Estimated by a model fitted to DFT

ML-estimated HSE06 hybrid DFT gives a complex of iron at the aluminum position and silver at the aluminum position in wurtzite aluminum nitride (#186) a binding energy (positive if they attract) (Fermi level at the valence band's top) of -0.03 eV. surrogate HSE06 hybrid DFT predicts that a complex of a sodium interstitial defect and a hydrogen interstitial defect in theta-alumina has a binding energy (positive if they attract) (between neutral defects) of 4.2 eV. ML-HSE06 hybrid DFT predicts that N on S's site next to a vacancy of S in 2H-MoS2 (P63/mmc) has a binding energy (positive if they attract) (Fermi level at mid-gap) of 0.17 eV. ML-estimated HSE06 hybrid DFT gives a complex of a hydrogen interstitial defect and a chromium interstitial defect in zinc-blende cadmium telluride a binding energy (positive if they attract) (Fermi level at the valence band's top) of -0.4 eV. ML-estimated r2SCAN meta-GGA predicts that Hf migration by the interstitial mechanism in SiO2 (P3221) (α-quartz, charge 0) has a migration barrier of 1.21 eV. estimated HSE06 hybrid DFT gives a complex of a chlorine interstitial defect and a carbon interstitial defect in c-silicon a binding energy (positive if they attract) (C_i(-1) + Cl_i(0) → C_i–Cl_i(-1)) of 2.23 eV. estimated HSE06 hybrid DFT predicts that a complex of titanium at the scandium position and nitrogen at the oxygen position in cubic scandium oxide has a binding energy (positive if they attract) (N_O(+4) + Ti_Sc(+1) → N_O–Ti_Sc(+5)) of -0.83 eV. surrogate HSE06 hybrid DFT predicts that a complex of a lithium interstitial defect and silicon at the hafnium position in monoclinic hafnium oxide has a binding energy (positive if they attract) (between neutral defects) of 1.8 eV.